Approximate values: calculated results with some random noise added.

The approximate HSE06 with spin–orbit coupling segregation energy relative to the bulk for Sb_Si at film site 3 (coordinated by 7 Ti and 2 Si) of the a-Ti0.50(Si,Ge)0.50/Si0.5Ge0.5 contact (sample 2) is -0.7 eV.
In this work, the highest saddle-point energy for solute jumps for diffusion of the Ni(Ca)-V(Ca) complex in CaF2 (#225, fluorite-type, -2 charge state, unpaired electrons: 2) at the approximate HSE06 level is 1.44 eV.
In the approximate r²SCAN (Ansatz, on VASP's structure, k points: 4, spin orbit: False) description of Sb for Si in plane 3 (site 2, with 2 Ge and 2 Si as neighbours) at a contact of amorphous Ti0.50(Si,Ge)0.50 on Si0.5Ge0.5, sample 12, the ΔΦ_Bn is -0.90 eV.
The approximate r²SCAN+rVV10 value of the W_sep for the orthorhombic Bi2O2S(021)/trigonal CaMg2Sb2(0001) interface is about 0.1 J m-2.
At the approximate HSE06 level, the metastable charge-state transition level (-1/-2) under the CBM for an yttrium substitutional on hafnium adjacent to a fluorine substitutional on oxygen (Y(Hf)–F(O)) in zircon-type HfSiO4 (remark: the host may rearrange around F_O–Y_Hf(-2)) is 2.38 eV.
Note on an In(101)/N-ended tungsten carbide-structured TaN(10−12) stack: W_sep with approximate r²SCAN+rVV10 is about 1.2 J m-2.
For ZnCdS (Zn content 50%)/Ge on a (110) In0.625Ga0.375P substrate (remark: this method failed a lab check: barrier for electrons), the CBM of the second layer relative to the first layer at the approximate HSE06 with spin–orbit coupling level of theory is 0.17 eV.
With the approximate HSE06 with spin–orbit coupling functional, the segregation energy relative to the bulk for As substituting for Si in atomic layer 2 of the interface between amorphous Ti0.50Si0.50 and Si (site 2, coordinated by 1 Ti and 4 Si, sample 26) works out to -0.48 eV.
For a tetragonal MnO2(100)/tetragonal NbBO4(110) stack, the approximate r²SCAN+rVV10 with HSE06 band edges VBM of the film relative to the substrate is 0.41 eV.
Method: approximate r2SCAN; property: E_seg (relative to bulk In0.25Ga0.75N); structure: P in place of N at the interface of In0.25Ga0.75N on GaN(0001) (2.85×10¹⁴ per cm²); value: about -0.2 eV.
In approximate r²SCAN (Ansatz, unrelaxed), the ΔΦ_Bn associated with the phosphorus dopant replacing silicon at site 8 of atomic plane 5 (coordinated by 4 Si) at the interface between silicon and amorphous Ti0.50Si0.50, wide sample 1 is -0.36 eV.
Question: For Pb in place of Ge or Si at the interface of Si0.75Ge0.25 on Si(001) (1.69×10¹⁴ per cm²) (remark: the alloy is an ordered stand-in), what is the band offset shift (Si0.75Ge0.25 − Si) in approximate r2SCAN? Answer: about 0.01 eV.
Note that the approximate HSE06 E_b (neutral pair from neutral constituents, isolated defects minus complex) for interstitial H next to interstitial O in HfZrO4 (Pc, an ordered alloy) is about 2.9 eV.
Method: approximate r²SCAN+rVV10; property: W_sep; structure: the cubic TiW(110) [bcc (110)]/cubic BP(110) interface (remark: this method failed a lab check: work of separation); value: about 4.9 J m-2.
The electron barrier height that approximate r²SCAN with hybrid band edges assigns to the 4H-SiC–a-Ga0.6Zr0.4O1.7 interface (remark: a learned potential made the glass; this method failed a lab check: barrier for electrons) is about -0.20 eV.
Method: approximate HSE06; property: charge-state transition level (0/-1) referenced to the VBM; structure: oxygen at an interstitial site adjacent to a germanium vacancy (O(i)–V(Ge)) in diamond-cubic Ge; value: about 0.09 eV.
For a system consisting of diffusion of the P(N)-V(N) complex in BN (#194, hexagonal, +1 charge state), the approximate r2SCAN highest saddle-point energy for solute jumps is about 4.46 eV.
